These calculated values have been blurred a little, so none is exact

Formula	Symmetry	System	Functional	Remark	Result
HfZrO4	Pc	Al on Hf's site next to N on O's site, an ordered alloy	approximate HSE06	Al_Hf–N_O(+4) has rearranged away from the named sites	energy of the +4/+3 transition below the conduction band bottom 3.96 eV
4H-SiC	-	As on the Si site paired with Si at a C site	approximate HSE06	As_Si–Si_C(+1) can rearrange into a lower defect; As_Si–Si_C can rearrange into a lower defect	+1/-1 thermodynamic level below the CBM 0.37 eV
β-Ga2O3	C2/m	C in place of one O atom beside Be on the Ga site	approximate HSE06	-	transition level below conduction band (-1/-2) -0.32 eV
polar orthorhombic HfO2	-	Zr on Hf's site next to interstitial H	approximate HSE06	-	+1/-1 thermodynamic level below the CBM 2.2 eV